amorphous MgO/Y2O3-doped HfO2 (7.3 mol% MgO and 4.7 mol% Y2O3); ML-r2SCAN+rVV10 (remark: a learned potential made the glass); energy of formation ΔE_f -3.71 eV atom⁻¹
MoIr/3C-SiC(110) contact; ML-DFT-r2SCAN; interface energy per unit area 2.24 J/m²
MnNiZnBe in F-43m; ML-DFT-r2SCAN; plasma frequency 6.41 eV
Fm-3m MgO(100) on Cmc21 Zn2PN3(100); ML-r2SCAN+rVV10 with HSE06 band edges; ΔE_v (MgO relative to Zn2PN3) -1.39 eV
Ca8In5Si24 in P4/nmm; ML-DFT-r2SCAN; plasma frequency 2.83 eV
ordered Cs2Mg0.5Hg0.5F4 in P-1; ML-DFT-r2SCAN; estimated bandgap 3.62 eV
β-(AlxGa1−x)2O3 (x = 0.375)/β-Al0.25In0.25Ga1.5O3 interface, pseudomorphic on β-AlGaO3(001); an ML model of a dielectric-dependent hybrid + spin-orbit coupling (remark: this method failed a lab check); ΔE_c (β-Al0.25In0.25Ga1.5O3 relative to β-Al0.75Ga1.25O3) -0.75 eV
Hf5Ti9N2O25 in P1; ML-G0W0 with spin-orbit coupling; estimated bandgap 3.81 eV
BeV8Fe6O27 in Pbcn; ML-DFT-r2SCAN; ε_elec from r2SCAN 6.06
monolayer ZrS2 on TiC(100); ML-r2SCAN+rVV10 with HSE06 band edges (remark: this method failed a lab check); Schottky barrier to the conduction band 0.30 eV
CuNiPtO4 in Imma, V(O)^0 center, O-rich regime; ML-r2SCAN+U; defect formation energy 2.37 eV
SrSi2O5 in Pbam, (111) slab; ML-DFT-r2SCAN; surface energy γ 0.87 J/m²
a-Si0.63Ti0.27La0.1OxNy (N/(N+O) = 0.36); ML-DFT-HSE06 (remark: a learned potential made the glass); estimated gap with tail states 3.18 eV
a-S46Sb32Te22; ML-r2SCAN+D3 (remark: a learned potential made the glass); estimated energy gap excluding band tails 1.17 eV
Co4Pt5 in I4/mmm, V(Pt)^0 center, Pt-rich regime; ML-DFT-r2SCAN; defect formation energy 1.55 eV
P4/nmm SrTiN2(001) on P4/nmm ZrS(001); ML-r2SCAN+rVV10 (remark: this method failed a lab check); work per unit area to separate the interface into two free surfaces 0.60 J/m²
a-Ge51Ga26S23; ML-r2SCAN+rVV10 (remark: a learned potential made the glass); density 4.65 g/cm³
RbNbN2 in I-42d, (100) slab; ML-r2SCAN+rVV10; surface energy γ 1.70 J/m²
Al0.4375Ga0.5625Sb/In0.1875Al0.1875Ga0.625As0.125Sb0.875 on InAs(110); ML-HSE06 + spin-orbit coupling (remark: this method failed a lab check); ΔE_c (In0.1875Al0.1875Ga0.625As0.125Sb0.875 relative to Al0.4375Ga0.5625Sb) -0.31 eV
film of P2_1/m ZrTe3(001) on Fd-3m Gd2Ti2O7(110); ML-r2SCAN+rVV10 (remark: this method failed a lab check); work per unit area to separate the interface into two free surfaces 0.32 J/m²
Sc5Cu4Ag in P4/mmm, (102) slab; ML-BEEF-vdW, on RPBE's structures; E_ads(H) from BEEF-vdW -0.74 eV
face-centered cubic Rh, Ag in dilute solid solution; ML-DFT-r2SCAN; enthalpy of solution from the pure element 1.13 eV
BaMgO2 in Cmcm; ML-DFT-r2SCAN; shear modulus 45.5 GPa
HgSc(CO3)2 in P-1; ML-DFT-r2SCAN; shear modulus 28.2 GPa
a-ZnO-Bi2O3 (30.7 mol% Bi2O3, balance ZnO); ML-r2SCAN+rVV10 (remark: a learned potential made the glass); Young's modulus E 54 GPa
Mg2PdHfO6 in Fm-3m, (331) slab; ML-r2SCAN+rVV10; ionisation energy 6.09 eV
amorphous MgO-doped GeO2 (16 mol% MgO); ML-DFT-r2SCAN (remark: a learned potential made the glass); dielectric constant κ (static) 7.17
Se10H19NO in P21; ML-r2SCAN+rVV10; m_e* 1.49 m₀
ThHfO4 in C2/c; ML-rev-vdW-DF2; heat of formation -3.79 eV atom⁻¹
TiVO4F·H2O in P1, Ti and V on each other's sites, charge: 0; ML-DFT-r2SCAN; site-exchange energy for two neighboring atoms 0.49 eV
RhNiCuZn in F-43m; ML-DFT-r2SCAN; incompressibility 190 GPa
Ta2B on H-terminated diamond(111); ML-r2SCAN with HSE06 band edges (remark: this method failed a lab check); Schottky barrier to the conduction band 4.60 eV